Task: estimate the ML-r2SCAN+rVV10 result for Na$_2$LiAs$_2$Ir$_4$F$_{24}$ (space group P-1, No. 2).
Answer: cohesive energy 3.89 eV/atom

Task: estimate the ML-r2SCAN meta-GGA result for SrMn$_7$Sb$_{12}$ (space group Im-3, No. 204).
Answer: lead of parallel spins over the best other order -20 meV per magnetic atom

Q: What does ML-r2SCAN meta-GGA give for Y$_4$Zr$_5$W$_2$C$_8$ (space group C2/m, No. 12)?
A: The interband ε2 (2 eV) is 12.0.

Q: What does ML-r2SCAN meta-GGA give for NaThVTe5 (space group Pmma)?
A: The size of the spin polarisation at Fermi level is 2.7 %.

Task: estimate the ML-r2SCAN+SOC result for Yb2Pd2O7 (space group Fd-3m).
Answer: conduction spin splitting 0.0 meV

Task: estimate the ML-HSE06 hybrid DFT result for Sr$_3$SiO$_5$ (space group P6$_3$mc, No. 186).
Answer: refractive index 1.73

Task: estimate the ML-r2SCAN meta-GGA result for Y$_5$CoZn$_6$ (space group Immm, No. 71).
Answer: interband ε2 (3 eV) 12.9

Task: estimate the ML-r2SCAN meta-GGA result for Ru$_2$AuZn (space group P4mm, No. 99).
Answer: volume 14.5 Å³/atom